crystal  symmetry  theory  result
Ge10H9ClN2O  P-1, no. 2  ML-r2SCAN + spin-orbit coupling  valence spin splitting coefficient α 0.0000 eV Å
CsPt2S3  R-3m, no. 166  ML-HSE06  birefringence 0.942